Estimates for ideal, clean interfaces

Within surrogate r²SCAN+rVV10, I41/a BaMoO4(101) on Pm-3m LaAlO3(110) is found to have a work of separation of 1.03 J/m².
hexagonal manganese telluride (0001) with a 3C-Ag(110) overlayer was studied in surrogate r²SCAN+rVV10 (remark: this method failed a lab check: work of separation), where its work of separation equals 0.93 J/m².
Within surrogate r²SCAN+rVV10, trigonal dititanium oxide (01-11) with a face-centered cubic palladium(111) overlayer is found to have a work of separation of 4.62 J/m².
Within surrogate r²SCAN+rVV10, cubic cadmium sulfide (100) with a cubic niobium-tin(100) overlayer (remark: this method failed a lab check: work of separation) is found to have a work of separation of 2.1 J/m².
Ibam Ti6Ge5(010) on P63/mmc Mo2GaC(0001) was studied in surrogate r²SCAN+rVV10, where its work of separation equals 4.29 J/m².
Within surrogate r²SCAN+rVV10, fcc copper(100) with a cubic YPd3(110) overlayer is found to have a work of separation of 3.18 J/m².
Within surrogate r²SCAN+rVV10, t-HfO2(001) with a hexagonal Pm(0001) overlayer (remark: this method failed a lab check: work of separation) is found to have a work of separation of 1.68 J/m².
orthorhombic copper diselenide (010) with a cubic scandium monosulfide (100) overlayer was studied in surrogate r²SCAN+rVV10, where its work of separation equals 1.44 J/m².
Within surrogate r²SCAN+rVV10, cubic aluminum arsenide (110) with a tetragonal NbPd3(001) overlayer (remark: this method failed a lab check: work of separation) is found to have a work of separation of 2.57 J/m².
indium monoselenide (0001) (P63/mmc) with a hexagonal magnesium diboride (10-10) overlayer was studied in surrogate r²SCAN+rVV10 (remark: this method failed a lab check: work of separation), where its work of separation equals 1.02 J/m².
Within surrogate r²SCAN+rVV10, cubic perovskite rubidium germanium iodide (100) with an orthorhombic strontium zirconate (010) overlayer is found to have a work of separation of 0.7 J/m².
monoclinic ScAl3N4(010) [wurtzite (11-20)] with a rhombohedral calcium hexafluoroplatinate (01-12) overlayer was studied in surrogate r²SCAN+rVV10, where its work of separation equals 2 J/m².
Within surrogate r²SCAN+rVV10, CrB-type yttrium monosilicide (010) covered by tungsten(110) (remark: this method has passed no lab check, and failed one on pairs that react) is found to have a work of separation of 2.66 J/m².
tetragonal lanthanum oxyfluoride (001) with an orthorhombic strontium zirconate (010) overlayer was studied in surrogate r²SCAN+rVV10, where its work of separation equals 1.93 J/m².
Within surrogate r²SCAN+rVV10, tetragonal copper gallium sulfide (110) with a rhombohedral B13C2(01-12) overlayer (remark: this method failed a lab check: work of separation) is found to have a work of separation of 2.22 J/m².
Within surrogate r²SCAN+rVV10, orthorhombic calcium scandate (001) with a tetragonal Zr9S2(001) overlayer (remark: this method failed a lab check: work of separation) is found to have a work of separation of 1.61 J/m².
Within surrogate r²SCAN+rVV10, cubic hafnium oxide (111) with a body-centered cubic tungsten(100) overlayer (remark: this method failed a lab check: work of separation) is found to have a work of separation of 2.49 J/m².
Within surrogate r²SCAN+rVV10, cubic silver molybdate (110) with an orthorhombic BaPd(010) overlayer (remark: this method failed a lab check: work of separation) is found to have a work of separation of 1.95 J/m².
Within surrogate r²SCAN+rVV10, B3 beryllium telluride (110) with a monoclinic tantalum trisulfide (10-2) overlayer (remark: this method failed a lab check: work of separation) is found to have a work of separation of 0.18 J/m².
Within surrogate r²SCAN+rVV10, β-TeO3(10-11) with a hexagonal dihafnium sulfide (0001) overlayer (remark: this method failed a lab check: work of separation) is found to have a work of separation of 8.71 J/m².
Within surrogate r²SCAN+rVV10, Fm-3m TbAs(100) on Cmcm Zr3AlN(001) is found to have a work of separation of 2.04 J/m².
Within surrogate r²SCAN+rVV10, I4/mcm Ta2Ni(110) on R-3 CaPdF6(11-20) (remark: this method failed a lab check: work of separation) is found to have a work of separation of 5.5 J/m².
Within surrogate r²SCAN+rVV10, α-CaF2(110) with a cubic LaMg(110) overlayer (remark: this method failed a lab check: work of separation) is found to have a work of separation of 1.23 J/m².
matlockite-type lanthanum oxychloride (001) covered by potassium(110) was studied in surrogate r²SCAN+rVV10 (remark: this method failed a lab check: a work of adhesion's change between two substrates), where its work of separation equals 0.35 J/m².
monoclinic Hf2Te(001) with a CrB-type tantalum monoboride (001) overlayer was studied in surrogate r²SCAN+rVV10, where its work of separation equals 2.36 J/m².
Within surrogate r²SCAN+rVV10, tetragonal TaRu(111) with an ε-Ni3N(11-21) overlayer is found to have a work of separation of 4.65 J/m².
Within surrogate r²SCAN+rVV10, α-GaF3(0001) with a cubic ScPt3(111) overlayer (remark: this method failed a lab check: work of separation) is found to have a work of separation of 2.22 J/m².
Within surrogate r²SCAN+rVV10, trigonal CaMg2Sb2(0001) with a hexagonal titanium(0001) overlayer (remark: this method failed a lab check: work of separation) is found to have a work of separation of 1.98 J/m².
Within surrogate r²SCAN+rVV10, cubic ZrMo2(111) with a B2 PrCd(111) overlayer is found to have a work of separation of 3.78 J/m².
B1 magnesium oxide (100) with a cubic TbNiSb(110) overlayer was studied in surrogate r²SCAN+rVV10, where its work of separation equals 0.8 J/m².
Within surrogate r²SCAN+rVV10, monoclinic arsenic trisulfide (010) with a cubic titanium nitride (100) overlayer (remark: this method failed a lab check: work of separation) is found to have a work of separation of 0.72 J/m².
tetragonal manganese dioxide (110) with a monoclinic zirconium trisulfide (001) overlayer was studied in surrogate r²SCAN+rVV10, where its work of separation equals 0.37 J/m².